Machine-learning estimates, not calculations

1. P$\bar{3}$m1 La$_2$O$_3$(0001)/P$\bar{3}$m1 Mg$_3$Sb$_2$(10$\bar{1}$1) stack: ML-r²SCAN+rVV10 W$_{sep}$ 0.87 J/m2